Learned estimates of DFT results for real and hypothetical materials (not simulated directly):

Calculations on La8SbP3Te4 (space group R-3m) with ML-r2SCAN+rVV10 yield a Debye temperature of 259 K.

Calculations on ScMgNiGe2 (space group P4/nmm) with ML-r²SCAN yield a Debye temperature of 397 K.

With ML-r²SCAN, we obtain for BaAuGaO4 (space group Pnna) a Debye temperature of 245 K.

Calculations on Ni2Cu3 (space group I4/mmm) with ML-r²SCAN yield a Debye temperature of 412 K.

Calculations on Bi3Cs (space group P6_322) with ML-r²SCAN yield a Debye temperature of 102 K.

With ML-r²SCAN, we obtain for La2Mg7Ga10Mo (space group P4/mmm) a Debye temperature of 325 K.

Calculations on BaB12H12 (space group P31c) with ML-r²SCAN yield a Debye temperature of 349 K.

With ML-r²SCAN, we obtain for La3Zn2Ag2Si4 (space group I-4m2) a Debye temperature of 346 K.

Calculations on Cd3FeO8 (space group P31m) with ML-r2SCAN+U yield a Debye temperature of 320 K.

With ML-r2SCAN+rVV10, we obtain for CsPb2CuSe4 (space group Cmcm) a Debye temperature of 173 K.

Calculations on Al3ReRh3Au3 (space group P1) with ML-r²SCAN yield a Debye temperature of 300 K.

Calculations on Na2CaUS4 (space group I-4m2) with ML-r2SCAN+rVV10 yield a Debye temperature of 309 K.

With ML-r²SCAN, we obtain for YPt4Ga (space group F-43m) a Debye temperature of 228 K.

Calculations on As2OSe2 (space group P-1) with ML-r2SCAN+rVV10 yield a Debye temperature of 200 K.

Calculations on Sn5Zr2 (space group C2/c) with ML-r²SCAN yield a Debye temperature of 271 K.

With ML-r2SCAN+U, we obtain for K3VO3 (space group P21/c) a Debye temperature of 305 K.